Machine-learning estimates, not calculations

surrogate HSE06 run on polar orthorhombic HfO2, Mo occupying one Hf site in the first coordination shell of an extra C atom between lattice sites (remark: shallow levels aren't counted) finished: ε(0/-1) − E_V = 3.7 eV
ML-HSE06 run on 2H-MoS2 in P63/mmc, Lu_Mo-Si_Mo pair (remark: shallow levels aren't counted) finished: -2/-3 charge-state transition energy above the VBM = 1.3 eV
surrogate HSE06 run on alpha-Al2O3 in R-3c, lithium at an aluminum site paired with a Se_O substitution (remark: shallow levels aren't counted) finished: transition level above valence band (0/-1) = 2.5 eV
ML-estimated HSE06 run on tetragonal SrTiO3, complex of substitutional N on the O site and Li substituting for Sr at nearest-neighbour separation (remark: shallow levels aren't counted) finished: location of ε(+4/+3) above the valence band edge = 1.21 eV
surrogate HSE06 run on rock-salt MgO, nearest-neighbour pair of an extra F atom between lattice sites and substitutional Ag on the Mg site (remark: shallow levels aren't counted) finished: (+2/+1) level measured from the valence band maximum = 0.04 eV
ML-hybrid DFT (HSE06) run on 4H-silicon carbide, Te incorporated on the C sublattice neighboring vanadium incorporated on the Si sublattice (remark: shallow levels aren't counted) finished: transition level above valence band (+3/+2) = 0.27 eV
ML-HSE06 run on rhombohedral LaAlO3, nearest-neighbour configuration of Li at a site normally held by Al and the Hf_La substitutional defect (remark: shallow levels aren't counted) finished: thermodynamic charge transition level (+2/+1) from the valence band = 0.39 eV
ML-predicted HSE06 run on hafnon, HfSiO4, Re on the Si sublattice in the first coordination shell of Zr substituting for Si (remark: shallow levels aren't counted) finished: thermodynamic +3/+2 level above the valence band = 2.23 eV
ML-predicted HSE06 run on ceria (CeO2), complex of a Nb-for-Ce substitution and the vanadium interstitial (remark: shallow levels aren't counted) finished: (+3/+2) charge transition level above the VBM = 2.35 eV
ML-HSE06 run on rutile TiO2 in P42/mnm, Hf-on-Ti substitution with F occupying one O site as its nearest neighbour (remark: shallow levels aren't counted) finished: ε(+1/0) referenced to the valence band edge = 3.11 eV
ML-estimated HSE06 run on quartz-type GeO2, substitutional Y on the Ge site immediately neighbouring the Na_Ge substitutional defect (remark: shallow levels aren't counted) finished: -2/-3 thermodynamic level (from VBM) = 3.97 eV
ML-predicted HSE06 run on c-In2O3, 1NN complex of the Mo-on-In substitution with the V_O defect (remark: shallow levels aren't counted) finished: +2/+1 thermodynamic level (from VBM) = 2.16 eV
ML-predicted HSE06 run on h-BN in P63/mmc, N_B-Zr_B pair (remark: shallow levels aren't counted) finished: ε(+2/+1) referenced to the valence band edge = 0.72 eV
ML-predicted HSE06 run on sinoite (Si2N2O), Fe on Si's site next to Lu on Si's site (remark: shallow levels aren't counted) finished: -1/-2 ionization level above the VBM = 2.4 eV
surrogate HSE06 run on zinc-blende GaP, C-on-P substitution as a nearest neighbour of the Cl_i defect (remark: shallow levels aren't counted) finished: 0/-1 charge-state transition energy above the VBM = 1.69 eV
ML-estimated HSE06 run on wurtzite GaN, nearest-neighbour configuration of the W_Ga substitutional defect and the In-on-Ga substitution (remark: shallow levels aren't counted) finished: ε(+3/+2) − E_V = 1.21 eV
ML-predicted HSE06 run on Cu2O in Pn-3m, Si_Cu-Ti_Cu complex (remark: shallow levels aren't counted) finished: thermodynamic +1/0 level above the valence band = 1.22 eV
ML-estimated HSE06 run on crystalline InGaZnO4, with Ga and Zn ordered in rows, interstitial Fe atom adjacent to a vacancy left by a missing Zn atom (remark: shallow levels aren't counted) finished: (+2/+1) level measured from the valence band maximum = 0.78 eV
ML-predicted HSE06 run on Hf0.5Zr0.5O2 in hafnia's polar orthorhombic form, with Hf and Zr in alternate (001) planes, Al_Zr-As_Hf complex (remark: shallow levels aren't counted) finished: energy of the -2/-4 transition above the valence band top = 4.9 eV
estimated HSE06 run on quartz (SiO2) in P3221, 1NN complex of interstitial Si with Zr on the Si sublattice (remark: shallow levels aren't counted) finished: ε(+2/+1) − E_V = 4.05 eV
ML-estimated HSE06 run on cubic Sc2O3 in Ia-3, Mg substituting for Sc paired with Zn replacing a Sc atom (remark: shallow levels aren't counted) finished: transition level above valence band (-1/-2) = 1.37 eV
ML-HSE06 run on monoclinic ZrO2, empty Zr lattice site and the Sn-on-Zr substitution on neighbouring sites (remark: shallow levels aren't counted) finished: -1/-2 level relative to the VBM = 2 eV
ML-predicted HSE06 run on CaF2 in Fm-3m, Hf-on-Ca substitution and one Sc atom in place of a host Ca atom side by side (remark: shallow levels aren't counted) finished: location of ε(+1/0) above the valence band edge = 8.22 eV
estimated HSE06 run on rutile SnO2 in P42/mnm, Br on O's site next to Nb on Sn's site (remark: shallow levels aren't counted) finished: +4/+2 ionization level above the VBM = 0.04 eV